Estimates for ideal, clean interfaces

Hf₃Si₂(110) [P4/mbm] on top of ZrS₂(0001) [P3̄m1]
functional: estimated r2SCAN+rVV10
remark: this method failed a lab check: work of separation
work of interfacial separation: 2.84 J m-2

BiVO₄(010) [Pbcn] on top of ZrS₃(001) [P2₁/m]
functional: estimated r2SCAN+rVV10
work of interfacial separation: 0.24 J m-2